Rough figures, taken from calculations and perturbed at random

theta-Al2O3 (C2/m), nearest-neighbor pair of a vacant O site and a Si_Al substitution by approximate HSE06 → defect-pair binding energy for Si_Al(-1) + v_O(0) → Si_Al–v_O(-1) 1.41 eV
4H-SiC, C at a site normally held by Si next to a single F atom replacing C by approximate HSE06 → fixed-charge binding energy (q = +2) 1.76 eV
monoclinic HfO2, In replacing a Hf atom by approximate HSE06 (remark: the host may rearrange around In_Hf(+1)) → ε(+1/0) referenced to the valence band edge 0.12 eV
β-Ga2O3 (C2/m), Sn-on-Ga substitution in the first coordination shell of a single C atom replacing O by approximate HSE06 (remark: C_O–Sn_Ga(+5) may not be converged) → binding energy (positive if they attract) (C_O(+4) + Sn_Ga(+1) → C_O–Sn_Ga(+5)) -1.55 eV
silicon, first-neighbour pair formed by substitutional Zn on the Si site and Zn on the Si sublattice by approximate HSE06 → energy released by the reaction Zn_Si(-1) + Zn_Si(-1) → Zn_Si–Zn_Si(-2) 1.37 eV
Hf0.5Zr0.5O2 in hafnia's polar orthorhombic form, with Hf and Zr in alternate (001) planes, La on Hf's site next to Ta on Hf's site by approximate HSE06 (remark: some electrons of La_Hf–Ta_Hf(-5) may be the host's own; La_Hf–Ta_Hf(-5) may not be converged; some electrons of Ta_Hf(-4) may be the host's own) → binding energy for La_Hf(-1) + Ta_Hf(-4) → La_Hf–Ta_Hf(-5) -0.02 eV
wurtzite GaN, As_N-O_N complex by approximate HSE06 → binding energy with pair and constituents neutral 0.44 eV
InGaZnO4 (P2/m), N_O substitution beside Mg substituting for Zn, an ordered alloy by approximate HSE06 → binding energy associated with Mg_Zn(0) + N_O(0) → Mg_Zn–N_O(0) 0.01 eV